| crystal | space group | system | method | remark | result |
|---|---|---|---|---|---|
| a-Te0.54Sn0.46 | - | - | ML-r2SCAN with HSE06's shift | a learned potential made the glass; this method failed a lab check | predicted Tauc gap 0.47 eV |
| Na2Sc4Te7 | P-1 | - | ML-PBEsol | - | heat of formation -1.19 eV atom⁻¹ |
| Bi2CdO6 | P321 | neutral Cd vacancy, Cd-rich | ML-r2SCAN | - | formation enthalpy 6.53 eV |
| RbTi2O4 | P-1 | temperature: 300 | ML-r2SCAN+rVV10 | - | isotope-pure κ_ph at room temperature, averaged over directions (BTE, r2SCAN) 3.9 W/mK |
| La2BiO5 | P21/c | (100) surface | ML-r2SCAN | - | workfunction 4.29 eV |
| LiNdS2 | R-3m | - | ML-r2SCAN | - | electronic part of the relative permittivity (ε_el) 5.59 |
| AgBSeS | Cc, no. 9 | - | ML-r2SCAN and HSE06 | - | electronic part of the relative permittivity (ε_el) 7.01 |
| P4/mmm SrNb4O6(001) on Pnma MoO3(100) | - | - | ML-r2SCAN+rVV10 | this method failed a lab check | work of separation 1.71 J/m² |
| InP/In0.6875Ga0.3125As0.5P0.5 interface, strained to In0.375Ga0.625As (001) | - | - | ML-HSE06 with spin–orbit coupling | this method failed a lab check | E_c(In0.6875Ga0.3125As0.5P0.5) - E_c(InP) -0.14 eV |
| a-Zr0.55Ti0.24B0.21O1.89 | - | - | ML-r2SCAN+rVV10 | a learned potential made the glass | volumetric mass density 4.57 g/cm3 |
| a-Al0.92Nb0.08Ox | - | - | ML-r2SCAN+rVV10 | a learned potential made the glass | volumetric mass density 3.41 g/cm3 |
| Cu3Au(111) on Sr2TiO4(001) (K2NiF4 structure) | - | - | ML-r2SCAN+rVV10 | this method failed a lab check | work of separation 0.93 J/m² |
| BaSrCu2SnF12 | P-1, no. 2 | - | ML-r2SCAN+U | - | bulk modulus B_0 51.0 GPa |
| zinc orthosilicate | I-42d, no. 122 | - | ML-r2SCAN+rVV10, without spin-orbit coupling, over all directions | - | CBM effective mass 0.37 m_e |
| interface between amorphous Y0.7Hf0.3O1.2N0.3 and Ge7Sn | - | - | ML-r2SCAN with hybrid band edges | a learned potential made the glass; this method failed a lab check | electron injection barrier 2.62 eV |
| a-Zn0.52Zr0.34Ga0.14O1.41 | - | - | ML-r2SCAN+rVV10 | a learned potential made the glass | modulus of elasticity 109 GPa |
| Ti3Ge8PdO16 | P-1, no. 2 | (1-12) surface plane, from the bulk band edges | ML-HSE06 | - | ionisation energy 6.05 eV |
| Os | Im-3m | dilute Ga solute | ML-r2SCAN | - | heat of solution ΔH_sol from the pure element 0.44 eV |
| CaCo2Si2 | I4/mmm, no. 139 | (110) surface plane | ML-r2SCAN | - | surface energy γ 1.68 J/m² |
| NiPd5As | P4/mmm, no. 123 | paired Pd-on-As and As-on-Pd antisites, charge: 0 | ML-r2SCAN | - | energy cost of swapping two nearby atoms 1.90 eV |
| Ge0.75Si0.25/Ge0.34375Si0.65625 interface, strained to Si (001) | - | - | ML-HSE06 with spin–orbit coupling | this method failed a lab check | E_c(Si0.65625Ge0.34375) - E_c(Si0.25Ge0.75) -0.16 eV |
| InTi2N2 | P4/nmm, no. 129 | (001) surface plane | ML-r2SCAN | - | workfunction 3.83 eV |
| Li7Ti12CuB32Cl | R3m, no. 160 | - | ML-r2SCAN | - | heat of formation -0.86 eV atom⁻¹ |
| Sr3RuO5 | P63/mmc | - | ML-r2SCAN | - | shear elastic modulus 51 GPa |
| MgIn8Ga2 | Cmmm, no. 65 | (010) surface plane | ML-r2SCAN | - | workfunction 4.01 eV |
| SrSnNSF | Amm2, no. 38 | - | ML-HSE06 | - | predicted energy gap 2.12 eV |
| BaCu3SiGeO8 | Pmmn, no. 59 | - | ML-r2SCAN+U | - | predicted energy gap 2.23 eV |
| NaSbO3/SrHf0.5Zr0.5O3 interface, strained to PbSnO3 (001) | - | - | an ML model of a dielectric-dependent hybrid with spin–orbit coupling | this method failed a lab check | E_c(SrZr0.5Hf0.5O3) - E_c(NaSbO3) 3.48 eV |
| HgSrMgO3 | C2/c | - | ML-HSE06 | - | predicted energy gap 3.41 eV |
| HgInGaS4 | I-4, no. 82 | - | ML-HSE06+D3 | - | predicted energy gap 2.41 eV |
| Heusler YPd2Sb | - | (311) surface plane | ML-r2SCAN | - | workfunction 3.73 eV |
| P213 CoSi(100) contact on Fm-3m ZrO2(111) | - | - | ML-r2SCAN+rVV10 with HSE06 band edges | this method failed a lab check | n-type SBH 1.34 eV |